Surrogate-model predictions

Q: What does ML-estimated r²SCAN+rVV10 give for rhombohedral Ni3S2(10-11) on a cubic LaTe(100) substrate?
A: The work of separation is 1.6 J m⁻².

Task: estimate the ML-estimated r²SCAN+rVV10 result for cubic RuAl(110) on a cubic Rb2Te(110) substrate (remark: this method failed a lab check: work of separation).
Answer: work of separation 0.9 J m⁻²

Task: estimate the ML-estimated r²SCAN+rVV10 result for TiN(001) in contact with V-terminated A15-type V3Si(001) (remark: this method has passed no lab check, and failed one on pairs that react).
Answer: work of separation 2.8 J m⁻²

Q: What does ML-estimated r²SCAN+rVV10 give for cubic InP(110) on a chalcopyrite CuAlTe2(001) substrate?
A: The work of separation is 0.8 J m⁻².

Q: What does ML-estimated r²SCAN+rVV10 give for Im-3m W(100) on Fm-3m PbS(100) (remark: this method failed a lab check: work of separation)?
A: The work of separation is 2.7 J m⁻².

Task: estimate the ML-estimated r²SCAN+rVV10 result for cubic LiZn(110) on a CrSi2-type NbGe2(10-10) substrate.
Answer: work of separation 2.1 J m⁻²

Task: estimate the ML-estimated r²SCAN+rVV10 result for Zr(0001) in contact with Sn-terminated 211 MAX-type Ti2SnC(0001) (remark: this method has passed no lab check, and failed one on pairs that react).
Answer: work of separation 3.4 J m⁻²

Q: What does ML-estimated r²SCAN+rVV10 give for B2 TmTl(111) on an orthorhombic Ti6Ge5(110) substrate?
A: The work of separation is 2.6 J m⁻².